Predictions of a model fitted to DFT (not simulated directly)

At the ML-r2SCAN+rVV10 with HSE06 band edges level, a MgO(100)/MgAs₄(101) heterostructure shows an E_v(MgO) - E_v(MgAs₄) of -2.6 eV. According to ML-r2SCAN+rVV10, the LaCuOS(102)/PrCd(111) interface (remark: this method failed a lab check) has a W_sep of 1.7 J/m2. According to ML-r2SCAN meta-GGA, the crystalline Mo₃Be–amorphous HfO₂ interface (remark: a learned potential made the glass) has an unrelaxed work of adhesion of 2.5 J/m2. According to ML-r2SCAN meta-GGA, ordered Mg₀.₈Cd₀.₂S (R-3m, No. 166) has a shear modulus of 50 GPa. According to an ML model of the study of adsorption in HSE06 (starting from r2SCAN's structures), the (110) surface of LuHf4TeBrO11 (P1) has a HSE06 adsorption energy of H of 0.2 eV. According to ML-r2SCAN with HSE06 band edges, the O_{N} defect in BaAcTcN₄ (P2₁/m, No. 11) (remark: further charges may be stable) has a (0/−1) charge transition level above the VBM of 2.9 eV. According to ML-r2SCAN+rVV10, amorphous tin zinc aluminum indium oxide (Zn/(Sn+Zn+Al+In) = 0.32, Al/(Sn+Zn+Al+In) = 0.21, In/(Sn+Zn+Al+In) = 0.09) (remark: a learned potential made the glass) has a density (d) of 5.8 g/cm^3. At the ML-r2SCAN+rVV10 with HSE06 band edges level, a Na(110) coating on MgAl₂O₄(001) (spinel type) shows a Φ_Bn of 1.7 eV.